Estimated by a model fitted to DFT

With ML-predicted r²SCAN, we obtain for diffusion of interstitial Mo in bixbyite O3Sc2 (Ia-3) (charge state 0) a migration barrier of 2.06 eV.